Neural-network predictions for possibly hypothetical materials (not simulated directly).

At the ML-r2SCAN+rVV10 level, (SiO<sub>2</sub>)<sub>0.621</sub>(B<sub>2</sub>O<sub>3</sub>)<sub>0.193</sub>(ZnO)<sub>0.137</sub>(Al<sub>2</sub>O<sub>3</sub>)<sub>0.05</sub> glass (remark: a learned potential made the glass) shows a Young's modulus of 50.9 GPa.

At the ML-r2SCAN level, Fe<sub>75</sub>Y<sub>9</sub>B<sub>16</sub> glass (at.%) (remark: a learned potential made the glass; the modulus is about 15% above a fully relaxed glass's) shows a Young's modulus of 129 GPa.

At the ML-r2SCAN level, Fe<sub>71</sub>Ga<sub>5</sub>B<sub>24</sub> glass (at.%) (remark: a learned potential made the glass; the modulus is about 15% above a fully relaxed glass's) shows a Young's modulus of 178 GPa.

At the ML-r2SCAN+rVV10 level, amorphous Sr82Co13Al5 oxynitride with 37% N (remark: a learned potential made the glass) shows a Young's modulus of 50.6 GPa.

At the ML-r2SCAN level, Ti<sub>62</sub>Sc<sub>20</sub>Nb<sub>18</sub> glass (at.%) (remark: a learned potential made the glass; the modulus is about 15% above a fully relaxed glass's) shows a Young's modulus of 75 GPa.

At the ML-r2SCAN+rVV10 level, amorphous Al68Mg32 oxynitride with 40% N (remark: a learned potential made the glass) shows a Young's modulus of 167 GPa.

At the ML-r2SCAN+rVV10 level, TiO<sub>2</sub>–HfO<sub>2</sub> glass (57 mol% TiO<sub>2</sub>, 43 mol% HfO<sub>2</sub>) (remark: a learned potential made the glass) shows a Young's modulus of 134 GPa.

At the ML-r2SCAN+rVV10 level, amorphous Al44Y29Hf14Zr13 oxide (remark: a learned potential made the glass) shows a Young's modulus of 134 GPa.

According to ML-r2SCAN+rVV10, amorphous B73P19Y8 oxide (remark: a learned potential made the glass) has a Young's modulus of 44.4 GPa.

At the ML-r2SCAN+rVV10 level, (CaO)<sub>0.75</sub>(HfO<sub>2</sub>)<sub>0.25</sub> glass (remark: a learned potential made the glass) shows a Young's modulus of 83 GPa.

According to ML-r2SCAN+rVV10, amorphous Ge13Sb31In17Se39 (remark: a learned potential made the glass) has a Young's modulus of 31.9 GPa.

At the ML-r2SCAN+rVV10 level, Si<sub>22</sub>Te<sub>78</sub> glass (at.%) (remark: a learned potential made the glass) shows a Young's modulus of 16.3 GPa.